Estimates, from a fitted model

ML-estimated band gap [electron-volts]:
potassium palladium platinum bromide (K2Pd0.01Pt0.99Br4): 1.8
BiBrPbSe2: 1.0
tin indium sulfide (Sn0.9In0.1S): 1.1
rubidium lithium yttrium chloride (Rb2LiYCl6): 7.2
Gd2.85Si2Sm0.15BrS8: 3.0
tetragonal BaLi2Se4Si [I-42m]: 3.2
copper vanadium nitride (CuVN2): 0.8
Sb2S1.05Se1.95: 1.3